Estimated by a model fitted to DFT

ZrRu(100) (Pm$\bar{3}$m) grown on CuI(100) (F$\bar{4}$3m) / ML-r²SCAN+rVV10 (remark: this method failed a lab check: work of separation) / work of separation: 1.88 J/m²
BaBiO$_{3}$(111) (C2/m) grown on FeSi(110) (P2$_{1}$3) / ML-r²SCAN+rVV10 / work of separation: 2.74 J/m²
Nb(111) (Im$\bar{3}$m) grown on SiTe$_{2}$(0001) (P$\bar{3}$m1) / ML-r²SCAN+rVV10 / work of separation: 3.26 J/m²
NbAu$_{2}$(10$\bar{1}$0) (P6/mmm) grown on YGe$_{3}$(001) (Cmcm) / ML-r²SCAN+rVV10 / work of separation: 3.13 J/m²
Hf$_{3}$AlN(001) (Cmcm) grown on YNi$_{2}$(111) (Fd$\bar{3}$m) / ML-r²SCAN+rVV10 / work of separation: 3.09 J/m²
monazite-type LaPO$_{4}$(010)–CuZn(110) interface / ML-r²SCAN+rVV10 (remark: this method failed a lab check: a work of adhesion's change between two substrates) / work of separation: 0.51 J/m²
rock salt-type KCl(110)–Li(110) interface / ML-r²SCAN+rVV10 (remark: this method failed a lab check: a work of adhesion's change between two substrates) / work of separation: 0.43 J/m²
NbAs(101) (I4$_{1}$md) grown on TiCoSb(110) (F$\bar{4}$3m) / ML-r²SCAN+rVV10 (remark: this method failed a lab check: work of separation) / work of separation: 2.73 J/m²